Formula; Functional; Remark; Formation energy E_f [eV atom⁻¹]
glassy Sb12Te88; ML-r2SCAN+D3; a learned potential made the glass; 0.1
amorphous La65Si19Ti16 oxide; ML-r²SCAN; a learned potential made the glass; -3.5